# Approximate values from a learned model for possibly hypothetical materials

- orthorhombic ZnSiO3 (Pmm2): ML-r²SCAN (remark: without LO-TO splitting) top zone-centre optical mode 1094 cm^-1